A fitted model's guesses for materials that may not exist (not calculations)

- AmGa<sub>3</sub>Te<sub>3</sub>SF<sub>4</sub> (space group P1): ML-r2SCAN+rVV10 shifted to the HSE06 gap birefringence at long wavelengths 0.27
- Sr4HgSn2 (space group R-3m): ML-r2SCAN shifted to the HSE06 gap birefringence at long wavelengths 0.084
- Cs<sub>2</sub>GeCl<sub>5</sub>F (space group I4mm): ML-r2SCAN+rVV10 shifted to the HSE06 gap birefringence at long wavelengths 0.0208
- Na<sub>3</sub>Mg<sub>2</sub>TaO<sub>6</sub> (space group C2/m): ML-r2SCAN shifted to the HSE06 gap birefringence at long wavelengths 0.056
- SrMg<sub>3</sub>Cu<sub>2</sub>Sb<sub>4</sub>O<sub>16</sub> (space group P-1): ML-r2SCAN shifted to the HSE06 gap birefringence at long wavelengths 0.086
- Cs5K2LaB4Br22 (space group P2): ML-r2SCAN+rVV10 shifted to the HSE06 gap birefringence at long wavelengths 0.0059
- BaCaCuO<sub>3</sub> (space group Imm2): ML-r2SCAN shifted to the HSE06 gap birefringence at long wavelengths 0.53
- Sr(BH4)2 (space group Fddd): ML-r2SCAN shifted to the HSE06 gap birefringence at long wavelengths 0.0200
- K<sub>3</sub>(B<sub>12</sub>H<sub>12</sub>)At (space group R-3m): ML-r2SCAN shifted to the HSE06 gap birefringence at long wavelengths 0.0066
- B3Mo2H3PbO13 (space group P1): ML-r2SCAN shifted to the HSE06 gap birefringence at long wavelengths 0.094
- Ag(TaF<sub>6</sub>)<sub>2</sub> (space group P-1): ML-r2SCAN+rVV10 shifted to the HSE06 gap birefringence at long wavelengths 0.075
- C8H12Cl4 (space group Pmmn): ML-r2SCAN+rVV10 shifted to the HSE06 gap birefringence at long wavelengths 0.166